Surrogate-model predictions

- HfO2 (Pca21), N on O's site next to interstitial vanadium (V, which isn't a vacancy): ML-predicted HSE06 hybrid DFT (remark: shallow levels aren't counted) transition level above valence band (-2/-3) 5.66 eV
- sapphire (Al<sub>2</sub>O<sub>3</sub>), Be–S defect pair (BeAl–SO): surrogate HSE06 hybrid DFT binding energy (positive if they attract) (Be_Al(-1) + S_O(+1) → Be_Al–S_O(0)) 1.44 eV
- 4H-SiC, diffusion of the Ba<sub>C</sub>-V<sub>C</sub> complex, q=+2: surrogate HSE06 hybrid DFT migration barrier 5.32 eV